Estimates, from a fitted model

# ML-estimated band gap [eV]; ML-estimated formation enthalpy [eV per atom]; ML-estimated incompressibility [GPa]; ML-estimated T_m [K]
Dy₄Se₃O₁₀F₆ = 5.0 -2.86 77 1289
In2Ge0.9Sn0.1Te3 = 0.75 -0.32 30.2 830
NaNdSe2 = 2.8 -1.90 38.6 1649
Gd₁₀BeAs₄Br₆O₁₉ = 4.0 -2.90 79 1649
Cs₂Mn₀.₀₅Pt₀.₉₅Cl₆ = 2.0 -1.48 11.7 775
KInSn₂Te₆ = 1.1 -0.44 17.8 788
LaGaSeO = 1.9 -2.26 61 1438
KCd₄In₅Se₁₂ = 1.7 -0.72 28.7 1103
GaBi3ZnS7 (P63) = 1.6 -0.55 44.6 1100
Sr₂AsI = 2.2 -1.65 29.5 1681
K₂Pd₃Se₄O₁₂ = 2.4 -1.07 23.6 818
NdInS₃ = 1.6 -1.55 76 1441
Mn(BiO₃)₂ = 1.3 -1.39 99 1276
Cs₄Ge(PtSe₃)₄ = 1.3 -0.67 20.5 970
BaBrB2O6 (P21/c) = 4.6 -2.07 46.3 1079
Te0.86O0.14 = 0.65 -0.21 21.0 656